Surrogate-model predictions for materials that may not exist (not calculations).

Crystal  Symmetry  Case  Theory  Remark  Result
Cd$_2$Se$_3$S  Pc  -  ML-r2SCAN+rVV10  -  direction-averaged phonon thermal conductivity of the isotopically pure crystal at 300 K from the Boltzmann transport equation with r2SCAN 1.41 W/m·K
BiAsSe$_3$  C2/m  -  ML-r2SCAN meta-GGA  without LO-TO splitting  ω$_{max}$(Γ) 235 cm⁻¹
bilayer Ta$_3$SiTe$_6$  -  -  ML-r2SCAN+rVV10  this method failed a lab check  work of separation 0.362 J/m2
bilayer Mg2Ga2Se5  -  -  ML-r2SCAN+rVV10  this method failed a lab check  work of separation 0.250 J/m2
RbPd$_2$  Cmcm  -  ML-r2SCAN meta-GGA  -  Drude plasma frequency 2.93 eV
K$_2$NiTeO$_6$  Cm  -  ML-r2SCAN+U and HSE06  -  ε$_{inf}$ 3.67
single-layer Bi$_2$Se$_3$/Cd(10-10)  -  -  ML-r2SCAN+rVV10 with HSE06 band edges  this method failed a lab check  n-SBH -0.84 eV
Tl$_2$Co(SeO$_4$)$_2$(TeO$_3$)$_2$  P-1  -  ML-r2SCAN+U  -  hole effective mass m$_p$* 10.1 m0
KAg$_2$In$_3$  Cmcm  -  ML-r2SCAN meta-GGA  -  predicted bandgap energy 0.00 eV
ZnCrF5  P-1  -  ML-r2SCAN+U+rVV10  -  formation energy from the elements -2.80 eV/atom
CdMnSnO$_4$  Pm  -  ML-r2SCAN+U  -  predicted bandgap energy 0.39 eV
Hf$_6$PdGa$_2$  P-62m  Ga/Pd site exchange, charge: 0  ML-r2SCAN meta-GGA  -  site-exchange energy for two neighboring atoms 0.89 eV
CrCo6  I4/mmm  -  ML-r2SCAN meta-GGA  -  Drude plasma frequency 4.83 eV
CaLi$_6$V$_4$  P-6m2  -  ML-r2SCAN meta-GGA  -  resistivity ρ at 300 K 69 μΩ·cm
barium orthostannate  I4/mmm  Nb at the Sn position  ML-DD-RSH-CAM  further charges may be stable  (+1/0) level relative to the valence band maximum 4.61 eV
Y2IrSi2  C2/m  -  ML-r2SCAN meta-GGA  -  bulk modulus B$_0$ 116 GPa